Estimated by a model fitted to DFT

{"formula": "polar orthorhombic HfO2", "sg": "Pca2_1", "case": "Sn_Hf-Mg_Hf associate", "xc": "ML-HSE06", "binding energy of the complex ((Mg_Hf–Sn_Hf) (q = +1) from Mg_Hf (q = +1) + Sn_Hf (q = 0), positive = bound) [eV]": 0.43}
{"formula": "zinc blende ZnSe", "case": "P_Zn-Na_Zn associate", "xc": "ML-HSE06", "binding energy of the complex (Fermi energy at the conduction band edge, positive = bound) [eV]": -0.06}
{"formula": "wurtzite GaN", "sg": "P63mc", "case": "In on Ga's site next to interstitial Cl", "xc": "estimated HSE06", "binding energy of the complex ((In_Ga–Cl_i) (q = -1) from In_Ga (q = 0) + Cl_i (q = -1), positive = bound) [eV]": 0.23}
{"formula": "zinc blende GaAs", "case": "Hf_Ga-Fe_Ga associate", "xc": "ML-predicted HSE06", "binding energy of the complex ((Fe_Ga–Hf_Ga) (q = 0) from Fe_Ga (q = -1) + Hf_Ga (q = +1), positive = bound) [eV]": 0.4}
{"formula": "rhombohedral LaAlO3", "case": "defect pair of a vanadium interstitial and a magnesium dopant on an aluminum site", "xc": "ML-HSE06", "binding energy of the complex ((Mg_Al–vanadium_i) (q = 0) from Mg_Al (q = -1) + vanadium_i (q = +1), positive = bound) [eV]": 0.47}
{"formula": "m-ZrO2", "case": "Mn_i-As_Zr associate", "xc": "surrogate HSE06", "binding energy of the complex (Fermi energy at the conduction band edge, positive = bound) [eV]": 0.57}
{"formula": "alpha-Al2O3", "sg": "R-3c", "case": "Zn_Al-Ga_O associate", "xc": "estimated HSE06", "binding energy of the complex ((Ga_O–Zn_Al) (q = -2) from Ga_O (q = -1) + Zn_Al (q = -1), positive = bound) [eV]": -0.24}
{"formula": "HfSiO4", "sg": "I41/amd", "case": "Be on Si's site next to F on O's site", "xc": "estimated HSE06", "binding energy of the complex ((Be_Si–F_O) (q = +2) from Be_Si (q = +1) + F_O (q = +1), positive = bound) [eV]": 0.92}
{"formula": "wurtzite ZnO", "sg": "P63mc", "case": "Ge on Zn's site next to Ge on Zn's site", "xc": "estimated HSE06", "binding energy of the complex ((Ge_Zn–Ge_Zn) (q = +4) from Ge_Zn (q = +2) + Ge_Zn (q = +2), positive = bound) [eV]": -1.64}
{"formula": "2H-MoS2", "sg": "P6_3/mmc", "case": "In_Mo-Ga_S associate", "xc": "surrogate HSE06", "binding energy of the complex (Fermi energy at the conduction band edge, positive = bound) [eV]": -0.43}
{"formula": "rutile GeO2", "case": "Na_i-F_O associate", "xc": "ML-predicted HSE06", "binding energy of the complex ((F_O–Na_i) (q = +2) from F_O (q = +1) + Na_i (q = +1), positive = bound) [eV]": -0.3}
{"formula": "Si-I", "case": "Mn_i-Fe_i associate", "xc": "estimated HSE06", "binding energy of the complex ((Fe_i–Mn_i) (q = 0) from Fe_i (q = 0) + Mn_i (q = 0), positive = bound) [eV]": 0.57}